Surrogate-model predictions

| Compound | Functional | Remark | Work of separation [J/m²] |
|---|---|---|---|
| cubic TiRu (111) deposited on rhombohedral Ga2O3 (01-12) | ML-estimated r2SCAN+rVV10 | this method failed a lab check: work of separation | 3.17 |
| hexagonal Ru7B3 (0001) deposited on hexagonal Zr (0001) | ML-estimated r2SCAN+rVV10 | - | 5.38 |
| rhombohedral CuInO2 (01-12) deposited on orthorhombic AlGaN2 (010) [wurtzite (10-10)] | ML-estimated r2SCAN+rVV10 | - | 1.44 |
| I4/m Ti5Se4(110) on Pmn21 Ag3AsS4(110) | ML-estimated r2SCAN+rVV10 | this method failed a lab check: work of separation | 1.02 |
| Cmcm YGe(111) on I-42d MgSiAs2(100) | ML-estimated r2SCAN+rVV10 | this method failed a lab check: work of separation | 1.55 |
| cubic MgSe2 (110) deposited on cubic Mg2Sn (110) | ML-estimated r2SCAN+rVV10 | - | 1.57 |
| Mo (110) deposited on LaGaO3 (100) | ML-estimated r2SCAN+rVV10 | this method failed a lab check: a work of adhesion's change between two substrates | 2.49 |
| body-centered tetragonal In (001) deposited on cubic NbO (100) | ML-estimated r2SCAN+rVV10 | - | 2.36 |
| orthorhombic Ag3Sn (001) deposited on tetragonal Cs2HgO2 (110) | ML-estimated r2SCAN+rVV10 | this method failed a lab check: work of separation | 0.63 |
| TaN (10-10) (P-6m2) deposited on cubic GaAs (110) | ML-estimated r2SCAN+rVV10 | this method failed a lab check: work of separation | 0.49 |
| Fm-3m CaSe(100) on Fd-3m CoAl2O4(100) | ML-estimated r2SCAN+rVV10 | - | 1.51 |
| cubic YPd3 (100) deposited on half-Heusler YNiSb (100) | ML-estimated r2SCAN+rVV10 | this method failed a lab check: work of separation | 2.84 |